Rough figures, taken from calculations and perturbed at random.

What does approximate r2SCAN+rVV10 with HSE06 band edges give for the CBM of Bi<sub>2</sub>Te<sub>3</sub> relative to MoS<sub>2</sub> of a Bi<sub>2</sub>Te<sub>3</sub>/MoS<sub>2</sub> van der Waals heterostructure? about -1.30 eV.
The entry for a MoTe<sub>2</sub>/GaS van der Waals heterostructure records the approximate r2SCAN+rVV10 with HSE06 band edges CBM of MoTe<sub>2</sub> relative to GaS as -0.3 eV.
Turning to a ZrSSe/WSi<sub>2</sub>N<sub>4</sub> van der Waals heterostructure, the approximate r2SCAN+rVV10 with HSE06 band edges CBM of ZrSSe relative to WSi<sub>2</sub>N<sub>4</sub> amounts to -1.99 eV.
Note on a GaGeTe/ZrNCl van der Waals heterostructure: CBM of GaGeTe relative to ZrNCl with approximate r2SCAN+rVV10 with HSE06 band edges is 0.80 eV.
We consider Mo0.75W0.25Se2 on HfSe2, for which the approximate r2SCAN+rVV10 with HSE06 band edges CBM of Mo<sub>0.75</sub>W<sub>0.25</sub>Se<sub>2</sub> relative to HfSe<sub>2</sub> is 1.11 eV.
Approximate r2SCAN+rVV10 with HSE06 band edges puts the CBM of Mo<sub>0.75</sub>W<sub>0.25</sub>S<sub>2</sub> relative to ZrS<sub>2</sub> for a Mo<sub>0.75</sub>W<sub>0.25</sub>S<sub>2</sub>/ZrS<sub>2</sub> van der Waals heterostructure at about 1.08 eV.
The table lists the approximate r2SCAN+rVV10 with HSE06 band edges CBM of MoSe<sub>2</sub> relative to antimonene for a MoSe<sub>2</sub>/antimonene van der Waals heterostructure as -0.2 eV.
The entry for a HfS<sub>3</sub>/GaS van der Waals heterostructure records the approximate r2SCAN+rVV10 with HSE06 band edges CBM of HfS<sub>3</sub> relative to GaS as about -1.3 eV.
Using approximate r2SCAN+rVV10 with HSE06 band edges, we find that the CBM of LaOCl relative to HfSe<sub>2</sub> for LaOCl on HfSe2 is about 2.71 eV.
For reference, the approximate r2SCAN+rVV10 with HSE06 band edges CBM of SnS<sub>2</sub> relative to ZrNCl for a SnS<sub>2</sub>/ZrNCl van der Waals heterostructure is -0.2 eV.
Our approximate r2SCAN+rVV10 with HSE06 band edges estimate of the CBM of ZrSe<sub>2</sub> relative to In<sub>2</sub>Se<sub>3</sub>-oct for a ZrSe<sub>2</sub>/In2Se3-oct van der Waals heterostructure is about 0.63 eV.
